Predictions of a model fitted to DFT for known or invented materials (not first-principles results)

Within ML-r2SCAN+U, triclinic CuMn3O7 in No. 2 is found to have an effective mass (holes) of 5 m0. Within ML-r2SCAN+D3, non-crystalline Ga54As46 (remark: a learned potential made the glass) is found to have a per-atom formation energy of -0.4 eV/atom.